Neural-network predictions for known or invented materials.

We ran ML-r2SCAN meta-GGA on RuIrBi (space group P63/mmc) and found that its ν is 0.380. We ran ML-r2SCAN meta-GGA on tetragonal MgCCa₄Ga₂ (space group P4/mmm, tetragonal) and found that its ν is 0.215. When orthorhombic Al₄Rh₂LaCa (space group Amm2, orthorhombic) is calculated with ML-r2SCAN meta-GGA, the ν is 0.271. When tetragonal Pd₂YGe₂ (space group I4/mmm, tetragonal) is calculated with ML-r2SCAN meta-GGA, the ν is 0.353. We ran ML-r2SCAN meta-GGA on trigonal Cu₆ScSi₂ (space group P-3m1, trigonal) and found that its ν is 0.358. We ran ML-r2SCAN+rVV10 on Li2WS4 (space group I-42m) and found that its ν is 0.272. We ran ML-r2SCAN meta-GGA on Pb4Pd3Zn (space group R-3m) and found that its ν is 0.410. We ran ML-r2SCAN+U on CrV2O7 (space group Pa-3) and found that its ν is 0.281.